Surrogate-model predictions

{"compound": "bixbyite In2O3", "system": "single Y atom replacing In and a single B atom replacing In on neighbouring sites", "method": "surrogate HSE06", "remark": "shallow levels aren't counted", "energy of the +1/0 transition above the valence band top [eV]": 0.75}
{"compound": "baddeleyite (ZrO2)", "system": "Ca on Zr's site next to In on Zr's site", "method": "estimated HSE06", "remark": "shallow levels aren't counted", "ε(-1/-3) referenced to the valence band edge [eV]": 1.67}
{"compound": "monoclinic HfO2", "system": "complex of As in place of one Hf atom and a W atom occupying a Hf site", "method": "surrogate HSE06", "remark": "shallow levels aren't counted", "-1/-3 ionization level above the VBM [eV]": 4.71}
{"compound": "zinc-blende CdTe", "space_group": "F-43m", "system": "Br on Te's site next to interstitial Cr", "method": "ML-HSE06", "remark": "shallow levels aren't counted", "+3/+2 charge-state transition energy above the VBM [eV]": 0.01}
{"compound": "w-AlN", "system": "1NN complex of one Ga atom in place of a host Al atom with interstitial C", "method": "estimated HSE06", "remark": "shallow levels aren't counted", "thermodynamic 0/-1 level above the valence band [eV]": 3.63}
{"compound": "β-Si3N4", "space_group": "P63/m", "system": "Be_Si-Li_Si complex", "method": "estimated HSE06", "remark": "shallow levels aren't counted", "transition level above valence band (+1/0) [eV]": 0.35}
{"compound": "bulk hexagonal BN", "system": "I in place of one N atom beside B in place of one N atom", "method": "surrogate HSE06", "remark": "shallow levels aren't counted", "+1/0 level, VBM-referenced [eV]": 3.07}
{"compound": "4H-SiC", "system": "nearest-neighbor pair of silicon replacing a carbon atom and a Mg_Si substitution", "method": "estimated HSE06", "remark": "shallow levels aren't counted", "position of the +2/0 level above the VBM [eV]": 0.92}